Machine-learning estimates, not calculations

Crystal & System & Functional & Remark & Result \\
\hline
ferroelectric orthorhombic HfO2 & Sc on Hf's site next to interstitial Be & ML-HSE06 & shallow levels aren't counted & ε(+2/+1) above the valence band maximum 0.33 eV \\
4H-SiC & Be interstitial beside substitutional O on the C sublattice & ML-estimated HSE06 & shallow levels aren't counted & ε(+4/+2) referenced to the valence band edge 0.39 eV \\